Surrogate-model predictions for real and hypothetical materials.

ML-DFT-HSE06 predicts that triclinic Rb6 S6 Se2 Ta1 V1 (P1̄) has a high-frequency relative permittivity of 3.6.
ML-r²SCAN and r²SCAN+rVV10 gives tetragonal In2 Se4 Zn1 (I4̄) a high-frequency relative permittivity of 6.9.